{"formula": "SrIn2(P2O7)2", "sg": "C2/c", "xc": "ML-r²SCAN", "static dielectric constant ε0": 8.3}
{"formula": "LiBa3As2H", "sg": "Pnma", "xc": "ML-HSE06", "high-frequency dielectric constant": 7.19}